All results below come from a machine-learned surrogate that estimates what the named method would give; none is a calculation or measurement. Some random noise has been added.

We report the ML-predicted r2SCAN dopant segregation energy (positive if the dopant prefers the semiconductor interior to every interface site) for the Te_Ge substitutional defect where C49-TiSi2 meets Ge(110) (remark: an idealized interface) as -2.5 eV.
For the segregation energy per atom (most stable interface position minus a position inside the semiconductor) of the Rh2Ge/SiGe(001) interface with Zn occupying one Si site (remark: an idealized interface), ML-predicted r2SCAN yields about -1.2 eV.
Using ML-predicted r2SCAN, we find that the minimum segregation energy (interface minus semiconductor interior, at the most favourable site) for interstitial Pt at the Si(001) face beneath a layer of Co (remark: an idealized interface) is about -2.5 eV.
The best-site segregation energy obtained with ML-predicted r2SCAN for a substitutional Bi atom at the boundary between SiGe(110) and a film of Sc (hcp) (remark: an idealized interface) is -1.8 eV.
Note on the Pt_i defect at the Si(001) face beneath a layer of Sc3Si5 (remark: an idealized interface): interfacial dopant segregation energy with ML-predicted r2SCAN is -3.09 eV.
The bulk-to-interface segregation energy for a substitutional Zn atom at the interface between Hf2Pd and Si(001) (remark: an idealized interface), according to ML-predicted r2SCAN, is -2.1 eV.
In ML-predicted r2SCAN, the solute segregation energy (energy with the dopant at its preferred interface site less that with it in the semiconductor) associated with an extra Sc atom between lattice sites at the interface of Si(111) with an overlayer of Zn (remark: an idealized interface) is about -2.7 eV.
Density functional theory with ML-predicted r2SCAN puts the segregation energy (energy change on moving the dopant from inside the semiconductor to its most stable interface site) for the P-on-Ge substitution at the buried interface of Cr3Ge-covered Ge(111) (remark: an idealized interface) at -2.6 eV.
For the Bi/Si(111) heterointerface hosting the Ni_i defect (remark: an idealized interface), the ML-predicted r2SCAN segregation energy (minimum dopant energy over interface sites minus its energy within the semiconductor) is -0.72 eV.
For one Zr atom in an interstitial position at the interface that Si(001) forms with Mo3Ge (remark: an idealized interface), ML-predicted r2SCAN gives the segregation energy per dopant atom as -3.4 eV.
For H at an interstitial site sitting between the amorphous Dy0.9Si0.1O1.55 film and the SiGe(001) surface (remark: an idealized interface; a learned potential made the glass), the best-site segregation energy expected from ML-predicted r2SCAN is -2.48 eV.
Here the interface segregation energy for substitutional B on the Si site at the interface that Si(001) forms with amorphous Y0.8Al0.2O1.5 (remark: an idealized interface; a learned potential made the glass) is given by ML-predicted r2SCAN as -0.5 eV.
The interfacial dopant segregation energy obtained with ML-predicted r2SCAN for Zn (hcp) on Si(110) with C on the Si sublattice at the interface (remark: an idealized interface) is -0.60 eV.
Going by ML-predicted r2SCAN, the segregation energy for C substituting for Ge at the interface between VSi2 (CrSi2 type) and Ge(111) (remark: an idealized interface) should be -1.0 eV.
The ML-predicted r2SCAN result for the bulk-to-interface transfer energy (dopant energy at the best interface site minus that in the semiconductor) of an extra Li atom between lattice sites at the interface that SiGe(001) forms with HfC (remark: an idealized interface) is -1.0 eV.
